Machine-learning estimates, not calculations

Ir3Si4 (100) on a RbTbS2 (10-14) substrate
functional: ML-r2SCAN+rVV10
remark: this method failed a lab check: work of separation
work of separation: 1.05 J/m²